Approximate values from a learned model for known or invented materials (not simulated directly).

| crystal | functional | energy per unit interface area [J/m²] |
|---|---|---|
| CdZnTe2 (001)/Co2Si interface | ML-r2SCAN meta-GGA | 1.6 |